## K$_{2}$Cu$_{2}$P$_{2}$O$_{7}$F$_{2}$ in Cm
ML-r²SCAN results
shear modulus: 25 GPa